Machine-learning estimates for known or invented materials (not first-principles results).

C11H8BrNO3 (012) (P-1) by ML-r²SCAN+rVV10 => surface formation energy 0.14 J m⁻²
La4Nb2O11 (010) (P-1) by ML-r²SCAN => surface formation energy 0.84 J m⁻²
LiBa4CaGe8B4O28 (100) (Fmm2) by ML-PBEsol => surface formation energy 0.85 J m⁻²
CsV4S8 (Cm), (010) surface by ML-r²SCAN => surface formation energy 0.29 J m⁻²